ML-r2SCAN predicts that a stack with a mixed oxide of vanadium (75%) and strontium (25%) between amorphous SiO2 and amorphous HfO2 (remark: a learned potential made the glass; this method failed a lab check; the HfO2 is largely crystalline) has a ΔVth of -0.470 V.
ML-r2SCAN gives the amorphous SiO2/HfO2 interface with 10.9×10¹⁴ thulium atoms per cm² added as an oxide layer (remark: a learned potential made the glass; this method failed a lab check; the HfO2 is largely crystalline) a ΔVth of -0.244 V.
ML-r2SCAN gives a stack with a mixed oxide of neodymium (75%) and phosphorus (25%) between amorphous SiO2 and amorphous HfO2 (remark: a learned potential made the glass; this method failed a lab check; the HfO2 is largely crystalline) a ΔVth of -0.491 V.
ML-r2SCAN gives a stack with a mixed oxide of gallium (75%) and sodium (25%) between amorphous SiO2 and amorphous HfO2 (remark: a learned potential made the glass; this method failed a lab check; the HfO2 is largely crystalline) a ΔVth of -0.476 V.
ML-r2SCAN gives a stack with a mixed oxide of samarium (75%) and titanium (25%) between amorphous SiO2 and amorphous HfO2 (remark: a learned potential made the glass; this method failed a lab check; the HfO2 is largely crystalline) a ΔVth of -0.363 V.
ML-r2SCAN predicts that amorphous SiO2/HfO2 with an oxide layer of 50% Be and 50% Pa (remark: a learned potential made the glass; this method failed a lab check; the HfO2 is largely crystalline) has a ΔVth of -0.064 V.
ML-r2SCAN predicts that amorphous SiO2/HfO2 with an oxide layer of 50% Po and 50% P (remark: a learned potential made the glass; this method failed a lab check; the HfO2 is largely crystalline) has a ΔVth of -1.024 V.
ML-r2SCAN gives a stack with a mixed oxide of europium (75%) and ytterbium (25%) between amorphous SiO2 and amorphous HfO2 (remark: a learned potential made the glass; this method failed a lab check; the HfO2 is largely crystalline) a ΔVth of -0.372 V.
ML-r2SCAN gives a stack with a mixed oxide of thallium (75%) and aluminum (25%) between amorphous SiO2 and amorphous HfO2 (remark: a learned potential made the glass; this method failed a lab check; the HfO2 is largely crystalline) a ΔVth of -1.035 V.
ML-r2SCAN predicts that a stack with a mixed oxide of yttrium (75%) and dysprosium (25%) between amorphous SiO2 and amorphous HfO2 (remark: a learned potential made the glass; this method failed a lab check; the HfO2 is largely crystalline) has a ΔVth of -0.390 V.
ML-r2SCAN gives a stack with a mixed oxide of dysprosium (50%) and gadolinium (50%) between amorphous SiO2 and amorphous HfO2 (remark: a learned potential made the glass; this method failed a lab check; the HfO2 is largely crystalline) a ΔVth of -0.416 V.
ML-r2SCAN predicts that a stack with a mixed oxide of strontium (75%) and technetium (25%) between amorphous SiO2 and amorphous HfO2 (remark: a learned potential made the glass; this method failed a lab check; the HfO2 is largely crystalline) has a ΔVth of -0.868 V.
ML-r2SCAN gives amorphous SiO2/HfO2 with an oxide layer of 75% Li and 25% Y (remark: a learned potential made the glass; this method failed a lab check; the HfO2 is largely crystalline) a ΔVth of -0.757 V.
ML-r2SCAN predicts that a stack with a mixed oxide of neodymium (75%) and titanium (25%) between amorphous SiO2 and amorphous HfO2 (remark: a learned potential made the glass; this method failed a lab check; the HfO2 is largely crystalline) has a ΔVth of -0.431 V.
ML-r2SCAN predicts that amorphous SiO2/HfO2 with an oxide layer of 50% Al and 50% Tm (remark: a learned potential made the glass; this method failed a lab check; the HfO2 is largely crystalline) has a ΔVth of -0.090 V.
ML-r2SCAN predicts that amorphous SiO2/HfO2 with an oxide layer of 50% Sm and 50% V (remark: a learned potential made the glass; this method failed a lab check; the HfO2 is largely crystalline) has a ΔVth of -0.288 V.
ML-r2SCAN predicts that a stack with a mixed oxide of calcium (50%) and samarium (50%) between amorphous SiO2 and amorphous HfO2 (remark: a learned potential made the glass; this method failed a lab check; the HfO2 is largely crystalline) has a ΔVth of -0.722 V.
ML-r2SCAN predicts that a stack with a mixed oxide of germanium (50%) and mercury (50%) between amorphous SiO2 and amorphous HfO2 (remark: a learned potential made the glass; this method failed a lab check; the HfO2 is largely crystalline) has a ΔVth of -0.556 V.
ML-r2SCAN predicts that a stack with a mixed oxide of cesium (75%) and samarium (25%) between amorphous SiO2 and amorphous HfO2 (remark: a learned potential made the glass; this method failed a lab check; the HfO2 is largely crystalline) has a ΔVth of -1.802 V.
ML-r2SCAN gives amorphous SiO2/HfO2 with an oxide layer of 75% Th and 25% Y (remark: a learned potential made the glass; this method failed a lab check; the HfO2 is largely crystalline) a ΔVth of -0.381 V.
ML-r2SCAN predicts that a stack with a mixed oxide of zirconium (75%) and cerium (25%) between amorphous SiO2 and amorphous HfO2 (remark: a learned potential made the glass; this method failed a lab check; the HfO2 is largely crystalline) has a ΔVth of -0.294 V.
ML-r2SCAN predicts that a stack with a mixed oxide of actinium (75%) and silver (25%) between amorphous SiO2 and amorphous HfO2 (remark: a learned potential made the glass; this method failed a lab check; the HfO2 is largely crystalline) has a ΔVth of -0.802 V.
ML-r2SCAN predicts that the amorphous SiO2/HfO2 interface with 3.6×10¹⁴ uranium atoms per cm² added as an oxide layer (remark: a learned potential made the glass; this method failed a lab check; the HfO2 is largely crystalline) has a ΔVth of -0.257 V.